ML-r²SCAN+rVV10 predicts that AtBaNSr (#166) (at 300 K) has an isotopically pure lattice thermal conductivity of 1.7 W/(m K). ML-r²SCAN+rVV10 with HSE06 band edges gives TiAl (101) on a lithium niobate-structured LiTaO₃ (101̄0) substrate a Schottky barrier Φn of 0.8 eV. ML-r²SCAN predicts that a-Si₀.₇₃Mg₀.₂₇O₁.₇₃ (remark: a learned potential made the glass) has an energy of formation of -2.9 eV/atom. an ML model of a dielectric-dependent hybrid+SOC gives the β-AlGa₀.₅In₀.₅O₃/β-Ga₁.₂₅Al₀.₇₅O₃ interface on a (2̄01) β-Ga₂O₃ substrate (remark: this method failed a lab check) a VBM of β-AlIn₀.₅Ga₀.₅O₃ relative to β-Al₀.₇₅Ga₁.₂₅O₃ of 0.3 eV. ML-r²SCAN+D4 predicts that B₉Fe₁₀H₆ (#11) has a bulk modulus B of 189 GPa. an ML model of the study of adsorption in HSE06+D4 (starting from r²SCAN's structures) gives Lu₂MnSe₄ spinel (310) a HSE06-D4 adsorption energy of CO of -0.7 eV. ML-DD-RSH-CAM gives Li on Zn's site in Mg2ZnO3 (Cmc21) (remark: further charges may be stable) an E(0/+) - E_VBM of 1.2 eV. ML-r²SCAN+rVV10 predicts that the Ru (101̄0)–1L-Bi₂Te₃ interface has an energy per unit area to separate the interface into unrelaxed slabs of 3.3 J/m2. ML-r²SCAN with HSE06 band edges predicts that silicon replacing copper (Si_Cu) in AgAl₂CuO₄ (#187) (remark: further charges may be stable) has an E(0/+) - E_VBM of 1.8 eV. ML-r²SCAN with HSE06 band edges predicts that interstitial O in TiOS (P213) (in the growth that favours it most) (remark: further charges may be stable) has a formation energy with the Fermi level at midgap of 3.0 eV. ML-r²SCAN+rVV10 gives a-Ge₀.₃₅Sb₀.₃₃Te₀.₃₂ (remark: a learned potential made the glass) a tensile modulus of 33 GPa. ML-r²SCAN with HSE06 band edges gives praseodymium replacing nitrogen (Pr_N) in C₁₇H₁₃N₃O₂S (#2) (in the growth that favours it most) (remark: further charges may be stable) a formation energy with the Fermi level at midgap of 4.2 eV. ML-r²SCAN+rVV10 gives amorphous Si62La20Ca12N6 oxynitride with 19% N (remark: a learned potential made the glass) a ρ of 3.7 g/cm^3. ML-r²SCAN gives a crystalline Cr₃Hf gate on a-HfSiO₄ (remark: a learned potential made the glass) a work per unit area to separate the interface without relaxation of 2.9 J/m2. ML-r²SCAN predicts that Hg·NH₃ (100) (#39) has a surface formation energy of 0.1 J/m2. ML-r²SCAN predicts that GaSb₂Ti₅ (#140) has a ħω_p of 2.4 eV. ML-HSE gives F on O's site in MgNb2O6 (Pbcn) (remark: further charges may be stable) an E(0/+) - E_VBM of 4.0 eV. ML-r²SCAN on a learned potential's paths gives boron diffusion via vacancies in B₁₇MoV₆ (#4) (path: the easiest) a diffusion energy barrier of 1.2 eV. ML-r²SCAN gives amorphous Ti21Zr31W25B23 (remark: a learned potential made the glass) a formation energy E_f of 0.0 eV/atom. ML-r²SCAN+U predicts that Ge₃Ni₂O₈ (011̄8) (#166) (from the bulk band edges) has an ionization potential of 7.4 eV. ML-r²SCAN+rVV10 predicts that Sr (001) on a monoclinic tungsten trioxide-structured WO₃ (1̄01) substrate (remark: this method failed a lab check) has an interfacial work of separation of 2.7 J/m2. ML-r²SCAN predicts that the (116) surface of CaZrTaIr2 (I-4m2) has a work function Φ of 3.4 eV. ML-RPBE gives the (0001) surface of KY2Th6Al14S2 (R-3m) an O adsorption energy (RPBE) of -1.4 eV. ML-r²SCAN+rVV10 gives LuMnSe₃Tl (021) (#63) an ionization potential of 5.0 eV. ML-r²SCAN gives the (121) surface of CaSnSe3 (Pnma) a surface formation energy of 0.4 J/m2. ML-r²SCAN gives the (01-12) surface of Tl3Er7In6O24 (R-3) (remark: 4f levels left out) an ionization potential of 5.6 eV. ML-r²SCAN predicts that CoMoO₆Sb (#163) has an electron effective mass m* of 2.1 m₀. ML-r²SCAN+rVV10 with HSE06 band edges gives rhombohedral ZnSnF₆ (011̄2) on K2NiF4-type Ba₂ZrS₄ (001) a VBM of ZnSnF₆ relative to Ba₂ZrS₄ of -4.5 eV. ML-r²SCAN gives the (011) surface of Cu25As2Se10 (P1) an adsorption energy E_ads of H at the r2SCAN level of 0.3 eV. ML-r²SCAN+rVV10 gives a-Ge₀.₂₅Te₀.₁₇Se₀.₅₈ (remark: a learned potential made the glass) a formation energy E_f of -0.1 eV/atom. ML-r²SCAN with HSE06's shift predicts that amorphous As33S59Se8 (remark: a learned potential made the glass; this method failed a lab check) has an estimated Tauc gap of 2.0 eV. ML-r²SCAN predicts that rubidium pertechnetate (110) (#88) (from the bulk band edges) has an ionization potential of 8.0 eV.